Calculated results with some random noise added

approximate HSE06 predicts that the complex formed by a F-on-O substitution and a Ga-on-Zr substitution (F_O–Ga_Zr) in monoclinic ZrO2 has an Eb (F_O¹⁺ + Ga_Zr¹⁻ → (F_O–Ga_Zr)⁰, energy cost of separating the pair) of 0.49 eV. approximate HSE06 predicts that the complex formed by a Ga-on-Si substitution and a C monovacancy (Ga_Si–V_C) in 4H-SiC has an Eb (Fermi energy at the valence band edge, energy cost of separating the pair) of 1.46 eV. approximate HSE06 predicts that the complex formed by a Si-on-Ga substitution and an interstitial H atom (Si_Ga–H_i) in β-Ga2O3 has an Eb (neutral defects, energy cost of separating the pair) of -0.16 eV. approximate HSE06 predicts that the complex formed by a single vacancy and an interstitial Li atom (V_Si–Li_i) in diamond cubic Si [No. 227] (remark: the atom fills the vacancy) has an Eb (V_Si¹⁻ + Li_i¹⁺ → (V_Si–Li_i)⁰, energy cost of separating the pair) of 1.23 eV.